Estimated by a model fitted to DFT

According to estimated r2SCAN+rVV10, InN(10-10) grown on Nd<sub>2</sub>O<sub>2</sub>Se(0001) has an ideal work of separation of 1.28 J/m^2.